Surrogate-model predictions

With surrogate r2SCAN+rVV10, we obtain for the Ca₃BiN (110)/AgBr (100) interface a work of separation of 1.32 J/m².